formula, theory, remark, result
Ga0.875In0.125As/In0.375Ga0.625As0.25P0.75 heterostructure grown on GaAs(001), ML-HSE06 + SOC, this method failed a lab check, conduction-band offset (In0.375Ga0.625As0.25P0.75 minus In0.125Ga0.875As) 0.24 eV
In0.875Ga0.125As/GaAs0.1875Sb0.8125 on InP(001), ML-HSE06 + SOC, this method failed a lab check, conduction-band offset (GaAs0.1875Sb0.8125 minus In0.875Ga0.125As) 0.85 eV